Learned estimates of DFT results for real and hypothetical materials

At the ML-HSE level, Sn₁₄S₃O₂₀ (Amm2) shows a predicted band gap of 2.22 eV. According to ML-HSE06 with spin-orbit coupling, SrBa2As2 (P-3m1) has a predicted band gap of 1.07 eV. According to ML-HSE, Ba₂CoB₆O₁₂ (R3) has a predicted band gap of 5.04 eV. At the ML-DD-r2SCANH level, the yttrium gallium aluminum oxide Y₈GaAl₇O₂₄ (P1̄) shows a predicted band gap of 8.35 eV. According to ML-HSE, SnCFeTiO₆ (R3̄) has a predicted band gap of 2.45 eV. According to ML-HSE, Ba₃AsO₂N₂H (Pnma) has a predicted band gap of 3.81 eV. According to ML-HSE, CaAl₂SiO₆ (P1) has a predicted band gap of 6.53 eV. According to ML-HSE, the yttrium copper sulfide YCu₃S₃ (P2/c) has a predicted band gap of 2.04 eV. According to ML-HSE, the molybdenum selenide Mo₁₅Se₁₉ (P6₃/m) has a predicted band gap of 0.00 eV. At the ML-HSE level, YMn₂AlO₂(BO₃)₂ (Pc) shows a predicted band gap of 4.27 eV. According to ML-HSE06+D3, the cadmium lead titanium oxide CdPb₇Ti₁₂O₃₂ (Cm) has a predicted band gap of 3.15 eV. According to ML-HSE, Nd2YC (Pnnm) (remark: 4f levels left out) has a predicted band gap of 0.00 eV. According to ML-HSE, the vanadium cadmium gallium iodide V₂CdGaI₇ (P1̄) has a predicted band gap of 2.66 eV. At the ML-HSE level, KHTe (P4/nmm) shows a predicted band gap of 2.77 eV. According to ML-HSE, Cs₄Ca₃ZnIn₂Al₂Te₁₂ (C2/c) has a predicted band gap of 2.31 eV. According to ML-HSE, the terbium magnesium sulfide Tb₂MgS₄ (I4̄2d) (remark: 4f levels left out) has a predicted band gap of 2.98 eV. According to ML-HSE, PdB₅O₇F₃ (Cmc2₁) has a predicted band gap of 3.95 eV. According to ML-evGW0, the strontium magnesium oxide SrMgO₂ (I4̄2d) has a predicted band gap of 5.95 eV. According to ML-HSE, lanthanum diiodide (LaI₂) (P4/mmm) has a predicted band gap of 0.00 eV. At the ML-HSE level, Ag₄HgGe₂S₇ (P1̄) shows a predicted band gap of 1.78 eV. At the ML-HSE level, Mg6Ti8TlN8O6 (I4/mmm) shows a predicted band gap of 0.00 eV. At the ML-HSE level, Rb2Hg(SeO3)2 (R-3m) shows a predicted band gap of 3.74 eV. According to ML-HSE, the Sr-Au-In compound Sr₂Au₇In (P4̄m2) has a predicted band gap of 0.00 eV. According to ML-HSE, Ac2Y5Bi2Rh2N6 (P-4m2) has a predicted band gap of 0.00 eV.